Calculated results with some random noise added

[approximate DFT-HSE06] monoclinic HfZrO4 [Pc], Mg_Hf-Y_Hf, alloy with ordered site occupancy (remark: Mg_Hf–Y_Hf(-3) can rearrange into a lower defect; Mg_Hf–Y_Hf can rearrange into a lower defect): (-1/-3) level's depth below the conduction band minimum = 4 eV
[approximate DFT-HSE06] monoclinic Ga2O3, Fe_Ga-Zr_Ga: association energy (positive means attraction) for EF at midgap = 0.45 eV
[approximate DFT-r2SCAN] anatase TiO2 [I41/amd], Ru hopping between interstitial positions, charge state +4, unpaired electrons: 2: 3D migration energy barrier Em = 1.51 eV
[approximate DFT-HSE06] sapphire (Al2O3), C_Al-Ca_Al: (0/-1) level relative to the valence band maximum = 5.35 eV
[approximate DFT-HSE06] monoclinic HfO2, Lu_Hf-Ti_Hf: association energy (positive means attraction) for (Lu_Hf–Ti_Hf)′ from Lu_Hf′ + Ti_Hf× = 0.44 eV
[approximate DFT-r2SCAN] SrTiO3 [I4/mcm], Ni migration by the interstitial mechanism, tetragonal, charge +2 (remark: At the highest saddle the closed shell isn't the lowest electronic state; If the spin changes on the way, to 2 unpaired electrons, the barrier in r2SCAN could be as low as 1.77 eV; If the spin changes on the way, to 2 unpaired electrons, the barrier in HSE06 could be as low as 1.78 eV): 3D migration energy barrier Em = 2.83 eV
[approximate DFT-HSE06] wurtzite GaN, B_Ga-C_Ga: association energy (positive means attraction) for EF at midgap = 0.29 eV
[approximate DFT-HSE06] 4H-SiC, F_C-N_C: association energy (positive means attraction) for neutral defects = 1.64 eV